Q: What does ML-r2SCAN give for HgMgO4Pd [No. 74] (at 300 K)?
A: The heat capacity weighted anharmonic linewidth percent of frequency is 1.42.

Task: estimate the ML-HSE06 result for Ag2Al2In2S3Se4 [No. 75].
Answer: electronic polarisability 47.0 Å³ per formula unit

Q: What does ML-r2SCAN give for MnNi2Sr2 [No. 71]?
A: The magnetisation is 0.004 T.

Q: What does ML-r2SCAN give for CoGd2O2P2Zn [No. 115]?
A: The electron density of states mass is 1.45 m_e.

Q: What does ML-r2SCAN+rVV10 give for R-3m SrCN2(01-12) on P63mc BeO(10-10)?
A: The interface dipole is -1.32 eV.

Q: What does ML-r2SCAN with HSE06's shift give for amorphous Zn0.42Sn0.32Si0.26O1.58 (remark: a learned potential made the glass; this method failed a lab check)?
A: The refractive index at 633 nm is 1.868.

Task: estimate the ML-r2SCAN result for AuGa2IrSr [No. 123].
Answer: daylight through a 10 nm film 34.4 %

Task: estimate the ML-r2SCAN result for Cs7AgP2N2O14 [P21/c].
Answer: gap slope with pressure 27 meV/GPa

Task: estimate the ML-r2SCAN result for Be2La2NSb2 [No. 8].
Answer: transverse sound speed 2.65 km/s

Task: estimate the ML-r2SCAN+rVV10 result for Sb3Sr3Y [No. 198].
Answer: Debye temperature 230 K

Q: What does ML-r2SCAN+rVV10 give for BaCs2S4Zr [No. 10]?
A: The vibrational free energy (50 K) is 25.6 meV/atom.

Q: What does ML-r2SCAN give for Sr3CuGe3 [C2/m]?
A: The interband ε2 (1.25 eV) is 9.5.